Estimates for ideal, clean interfaces

Pm-3m PaIr3(100) on I4/mmm SrGa4(101) by estimated r2SCAN+rVV10 => work of separation (WoS) 4.08 J m⁻²
Os(0001) on Si2N2O(110) by estimated r2SCAN+rVV10 (remark: this method failed its lab check) => interfacial cleavage energy 2.19 J m⁻²
Pt(001) on VN(001) by estimated r2SCAN+rVV10 (remark: this method has passed no lab check, and failed one on pairs that react) => interfacial cleavage energy 2.66 J m⁻²
TaS3(10-1) [P21/m]/Sr3BiN(100) [Pm-3m] by estimated r2SCAN+rVV10 (remark: this method failed a lab check: work of separation) => work of separation (WoS) 0.98 J m⁻²
Ni3N(0001) [P6322]/NbRh3(111) [Pm-3m] by estimated r2SCAN+rVV10 => work of separation (WoS) 5.06 J m⁻²
IrGe4(10-10) [P3121]/Ti3AlC2(0001) [P63/mmc] by estimated r2SCAN+rVV10 => work of separation (WoS) 4 J m⁻²
LuNbO4(010) [C2/c]/K2PtS2(001) [Immm] by estimated r2SCAN+rVV10 => work of separation (WoS) 0.38 J m⁻²
Sc3InN(110) [Pm-3m]/NdRhO3(100) [Pnma] by estimated r2SCAN+rVV10 (remark: this method failed a lab check: work of separation) => work of separation (WoS) 4 J m⁻²
V(100) [Im-3m]/Pd2Si(10-10) [P-62m] by estimated r2SCAN+rVV10 => work of separation (WoS) 4.18 J m⁻²
ErMg(110) [Pm-3m]/Ca3GeO(121) [Imma] by estimated r2SCAN+rVV10 (remark: this method failed a lab check: work of separation) => work of separation (WoS) 1.18 J m⁻²
YTaO4(010) [P2/c]/LaNbO4(22-1) [C2/c] by estimated r2SCAN+rVV10 => work of separation (WoS) 1.53 J m⁻²
Zr2Se(100) [Pnnm]/Y3Ge5(010) [Fdd2] by estimated r2SCAN+rVV10 => work of separation (WoS) 1.6 J m⁻²